Crystal & Symmetry & Functional & Remark & Result \\
\hline
B$_{32}$Sb$_{24}$As$_{7}$P & P$\bar{1}$ & ML-r2SCAN+rVV10 & - & heat of formation 0.06 eV per atom \\
Cr$_{3}$Si contact to GaAs (100) & - & ML-r2SCAN & - & γ$_{int}$ 2.12 J/m2 \\
NiSc$_{2}$SnO$_{6}$ & R3 & ML-r2SCAN+U & - & effective mass (holes) 8.7 m_0 \\
a-Se$_{79}$Ti$_{13}$Si$_{8}$ & - & ML-r2SCAN & a learned potential made the glass & static dielectric constant ε$_{0}$ 9.8 \\